Surrogate-model predictions

## film of P6/mmm FeSn(10-10) on P4/mmm PdHg(110)
ML-r2SCAN+rVV10 results
W_sep: 2.1 J/m²

## film of Fm-3m ZrC(100) on Fm-3m LaSb(100)
ML-r2SCAN+rVV10 results
W_sep: 1.6 J/m²

## I41md NbP(001) on I41md TaP(001)
ML-r2SCAN+rVV10 results
W_sep: 6.7 J/m²

## film of F-43m GaSb(100) on Immm RbO(001)
ML-r2SCAN+rVV10 results
W_sep: 0.3 J/m²